# Estimates from a network trained on simulations for materials that may not exist (not calculations)

## CoAu3 (Pm-3m)
ML-r2SCAN results
bulk modulus: 153 GPa

## CaLaMgFeO6 (Pc)
ML-r²SCAN+rVV10 results
bulk modulus: 161 GPa

## K3Na3Rh2O6 (Cmc21)
ML-HSE06 results
estimated band gap: 2.21 eV

## BaLaGaS4 (P21/m)
ML-HSE06 results
electronic permittivity: 5.23